Predictions of a model fitted to DFT for real and hypothetical materials (not calculations)

When Cu2Te6PdS2O3 in P-62m is calculated with ML-HSE06 hybrid DFT, the predicted band gap E_g is 0.04 eV.
We ran an ML model of a dielectric-dependent hybrid with spin–orbit coupling on PbZr0.25Ti0.75O3/NaNbO3 on SrTiO3(001) (remark: this method failed a lab check) and found that its valence-band offset (PbZr0.25Ti0.75O3 minus NaNbO3) is 1.21 eV.
When the interchange of one Ga atom and one Ta atom in Ta6CrGa2 in P-62m (charge: 0) is calculated with ML-r2SCAN meta-GGA, the antisite pair formation energy (nearby sites) is 1.72 eV.
When As-site C (CAs) in NaHf2(AsO4)3 in R-3c is calculated with ML-HSE06 hybrid DFT (remark: further charges may be stable), the (0/1-) acceptor level above the valence band is 1.45 eV.
We ran ML-r2SCAN meta-GGA on CaTmSbTe in P-6m2 and found that its shear modulus is 32.6 GPa.
We ran ML-r2SCAN+rVV10 on the rock-salt LiH(100)/tetragonal NbP(101) interface (remark: this method failed a lab check) and found that its work of separation per unit area is 1.17 J/m2.
We ran ML-r2SCAN meta-GGA on La2Ni3Zn5 in Ama2 and found that its shear modulus is 29.3 GPa.
When the CdAl2S4 bilayer is calculated with ML-r2SCAN+rVV10 (remark: this method failed a lab check), the separation energy per unit area is 0.307 J/m2.